A Ba vacancy (V_Ba) in orthorhombic BaSn4O9 (barium tin oxide) in Pmmn (in the growth that favours it most) was studied in ML-r2SCAN with HSE06 band edges (remark: further charges may be stable), where its formation energy ΔE_f with the Fermi level at the center of the bandgap equals 3.38 eV. triclinic Ba8Zn3Cu3O14 (barium zinc copper oxide) in P-1 was studied in ML-r2SCAN+U, where its formation energy equals -2.22 eV per atom. Within ML-r2SCAN+rVV10 with HSE06 band edges, P63/mmc Ho(10-11) on I41/a CaMoO4(112) (remark: this method failed a lab check; 4f levels left out) is found to have an electron injection barrier of 0.32 eV. Within ML-r2SCAN with HSE06's shift, a-BO0.6N0.6 (remark: a learned potential made the glass; this method failed a lab check) is found to have an estimated optical gap E_opt from Tauc extrapolation of 5.09 eV.